Neural-network predictions for known or invented materials

When intermetallic Mg<sub>2</sub>Zn<sub>3</sub>Al<sub>2</sub> [C2/m] is calculated with ML-r2SCAN meta-GGA, the shear modulus G is 25.2 GPa.
When Cd<sub>2</sub>Pb<sub>2</sub>As<sub>3</sub>P [C2] is calculated with ML-r2SCAN+rVV10, the shear modulus G is 21.1 GPa.
We ran ML-r2SCAN meta-GGA on intermetallic Ga<sub>2</sub>RuIn<sub>8</sub> [P4/mmm] and found that its shear modulus G is 16.4 GPa.
When intermetallic VAuRh<sub>2</sub> [I4/mmm] is calculated with ML-r2SCAN meta-GGA, the shear modulus G is 85 GPa.
When the bismuth vanadium oxide Bi<sub>2</sub>VO<sub>4</sub> [P4/nmm] is calculated with ML-r2SCAN+U, the shear modulus G is 29.6 GPa.
When intermetallic Ca<sub>8</sub>Ti<sub>3</sub>Rh [Pmmm] is calculated with ML-r2SCAN meta-GGA, the shear modulus G is 14.5 GPa.
We ran ML-r2SCAN meta-GGA on Nb<sub>2</sub>Al<sub>3</sub>ZnFePdPt<sub>2</sub> [P-3] and found that its shear modulus G is 63 GPa.
When Rb<sub>3</sub>O(OH) [Pnma] is calculated with ML-r2SCAN meta-GGA, the shear modulus G is 9.4 GPa.
When SrRhCuIn [R3m] is calculated with ML-r2SCAN meta-GGA, the shear modulus G is 23.9 GPa.
We ran ML-r2SCAN meta-GGA on Li2SmGdO4 [P-1] and found that its shear modulus G is 54 GPa.
When the zirconium ruthenium oxide ZrRuO<sub>4</sub> [P2/m] is calculated with ML-r2SCAN meta-GGA, the shear modulus G is 88 GPa.
We ran ML-r2SCAN meta-GGA on the silver scandium palladium sulfide AgScPdS<sub>3</sub> [P2<sub>1</sub>2<sub>1</sub>2<sub>1</sub>] and found that its shear modulus G is 19.5 GPa.
We ran ML-r2SCAN meta-GGA on V<sub>6</sub>Ga<sub>5</sub>Si<sub>10</sub>Ru<sub>9</sub> [Cccm] and found that its shear modulus G is 121 GPa.
When the lithium lanthanum aluminum selenide LiLa<sub>2</sub>Al<sub>2</sub>Se<sub>7</sub> [P1] is calculated with ML-r2SCAN+rVV10, the shear modulus G is 20.9 GPa.
When the rubidium copper oxide Rb<sub>16</sub>Cu<sub>13</sub>O<sub>30</sub> [Immm] is calculated with ML-r2SCAN+U, the shear modulus G is 10.8 GPa.
When Mg3Sc2Zn3In4Pd4 [R-3m] is calculated with ML-r2SCAN meta-GGA, the shear modulus G is 34.0 GPa.